The (10-10) surface of CsHo2Te3 (space group P63/mmc) was studied in ML-RPBE, where its RPBE adsorption energy of H equals -0.43 eV.
Within ML-r2SCAN+rVV10, glassy SiTeSe (atomic ratio Si:Te:Se = 12:5:83) (remark: a learned potential made the glass) is found to have a formation energy of -0.09 eV/atom.
Cs14SrBe3Sn7O25 (space group P-1) was studied in ML-r2SCAN (remark: without LO-TO splitting), where its highest Γ-point phonon frequency equals 878 cm^-1.
Zn3AgBiRh3 (space group P3221) was studied in ML-r2SCAN, where its modulus of rigidity (G) equals 45.5 GPa.